Estimates, from a fitted model

Each compound, then its ML-estimated band gap [eV]
Ti0.95Pr0.05O2 3.19
barium sulfide Ba3S4 2.55
magnesium gallium oxide Mg0.04Ga1.96O3 5.05
Ba3O7Si2 [R-3c] 6.06
rubidium mercury iodide Rb2HgI4 2.88
cobalt erbium sodium sulfide CoEr2NaS5 1.48
Na1.98K0.02ZnGeO4 [Pc] 4.35
Cs2AgBiBr1.8I4.2 2.00
Na3MoClO3.97Se0.03 4.51
AlV4O8 0.56
lithium europium magnesium antimonide LiEu4Mg3Sb5 0.64
Ca2.95Ho1.05Bi3 intermetallic 0.27
Co2AsO5 2.79
K3O13PW3 3.37
Na2S6Si2Zn 3.72
Gd0.9Ce0.1Cu3S3 1.60